Estimated by a model fitted to DFT

When Ni3Sn4(100)/YMg(110) is calculated with surrogate r2SCAN+rVV10, the work of separation W_sep is 2.91 J m⁻².
We ran surrogate r2SCAN+rVV10 on Nb(110)/W5Si3(100) and found that its work of separation W_sep is 3.5 J m⁻².
When Cs2Se3(010)/SrTiO3(100) is calculated with surrogate r2SCAN+rVV10, the work of separation W_sep is 0.56 J m⁻².
We ran surrogate r2SCAN+rVV10 on ZrN(100)/TiTc(100) and found that its work of separation W_sep is 5.76 J m⁻².